# Predictions of a model fitted to DFT for real and hypothetical materials

At the ML-r²SCAN+rVV10 level, BaSnS₃ (Pnma) shows an isotropic average of the lattice thermal conductivity tensor at room temperature without isotopic disorder (phonon Boltzmann equation, r2SCAN meta-GGA) of 2.81 W/mK.

At the ML-r²SCAN+rVV10 level, BaSrMgS₃ (Pnma) (at 300 K) shows a lattice thermal conductivity κ_pure of isotopically pure material of 2.38 W/mK.

According to ML-r²SCAN, ordered ZnSe₀.₈S₀.₂ (I4̄) (temperature: 300) has an isotropic average of the lattice thermal conductivity tensor at room temperature without isotopic disorder (phonon Boltzmann equation, r2SCAN meta-GGA) of 16.7 W/mK.

According to ML-r²SCAN, Sr₄Y₄BiSb₃S₁₂ (Cmc2₁) (at 300 K) has a lattice thermal conductivity κ_pure of isotopically pure material of 1.35 W/mK.

At the ML-r²SCAN+rVV10 level, BaAgBiS₃ (P2₁/m) (at 300 K) shows a lattice thermal conductivity κ_pure of isotopically pure material of 1.08 W/mK.

At the ML-r²SCAN level, K₂ZnSnSe₄ (P4/nbm) (temperature: 300) shows an isotropic average of the lattice thermal conductivity tensor at room temperature without isotopic disorder (phonon Boltzmann equation, r2SCAN meta-GGA) of 1.42 W/mK.

At the ML-r²SCAN+U level, Li₂O(PO₄) (C2/c) (at 300 K) shows a lattice thermal conductivity κ_pure of isotopically pure material of 2.42 W/mK.

At the ML-r²SCAN level, ordered Mg₁.₅Zn₁.₅BeSe₄ (Pbam) (at 300 K) shows a lattice thermal conductivity κ_pure of isotopically pure material of 8.2 W/mK.

At the ML-r²SCAN+rVV10 level, Cs3Lu2Cl9 (R-3c) (at 300 K) shows a lattice thermal conductivity κ_pure of isotopically pure material of 0.48 W/mK.

At the ML-r²SCAN+rVV10 level, Mg₂TlIn₃Se₇ (P2₁/c) shows an isotropic average of the lattice thermal conductivity tensor at room temperature without isotopic disorder (phonon Boltzmann equation, r2SCAN meta-GGA) of 0.43 W/mK.

According to ML-r²SCAN, K2Sr3O4 (C2/c) (at 300 K) has a lattice thermal conductivity κ_pure of isotopically pure material of 2.67 W/mK.

At the ML-r²SCAN level, Cs₂Sc₃SiAgTe₈ (P1̄) (at 300 K) shows a lattice thermal conductivity κ_pure of isotopically pure material of 0.43 W/mK.

According to ML-r²SCAN, MgTiPd2Sb2 (Cmc21) (at 300 K) has a lattice thermal conductivity κ_pure of isotopically pure material of 4.5 W/mK.

According to ML-r²SCAN, Au3Sc2GaO6 (C2/m) (at 300 K) has a lattice thermal conductivity κ_pure of isotopically pure material of 12.2 W/mK.

According to ML-r²SCAN, GaTa₃(PO₄)₆ (R3) (at 300 K) has a lattice thermal conductivity κ_pure of isotopically pure material of 1.24 W/mK.

According to ML-r²SCAN+U, BaMn₃(P₂O₇)₂ (P2₁/c) (at 300 K) has a lattice thermal conductivity κ_pure of isotopically pure material of 2.27 W/mK.

According to ML-r²SCAN, Ca2Al2S5 (Pbca) has an isotropic average of the lattice thermal conductivity tensor at room temperature without isotopic disorder (phonon Boltzmann equation, r2SCAN meta-GGA) of 1.40 W/mK.

At the ML-r²SCAN level, B₂SeSH₂ (P4mm) (at 300 K) shows a lattice thermal conductivity κ_pure of isotopically pure material of 18.2 W/mK.

According to ML-r²SCAN+rVV10, La4As2Te3 (Pnma) (at 300 K) has a lattice thermal conductivity κ_pure of isotopically pure material of 1.77 W/mK.

At the ML-r²SCAN level, BaAl₂Ti₂Se₈ (P3̄) (at 300 K) shows a lattice thermal conductivity κ_pure of isotopically pure material of 0.94 W/mK.

At the ML-r²SCAN+U level, åkermanite-type Ba₂CoGe₂O₇ (at 300 K) shows a lattice thermal conductivity κ_pure of isotopically pure material of 2.06 W/mK.

At the ML-r²SCAN level, AgPdO(AsO₄) (P1̄) (at 300 K) shows a lattice thermal conductivity κ_pure of isotopically pure material of 2.72 W/mK.

According to ML-r²SCAN, BaIn₁₀O₁₆ (R3m) has an isotropic average of the lattice thermal conductivity tensor at room temperature without isotopic disorder (phonon Boltzmann equation, r2SCAN meta-GGA) of 3.00 W/mK.

At the ML-r²SCAN level, KRbBa2Sb2 (P4/nmm) shows an isotropic average of the lattice thermal conductivity tensor at room temperature without isotopic disorder (phonon Boltzmann equation, r2SCAN meta-GGA) of 0.81 W/mK.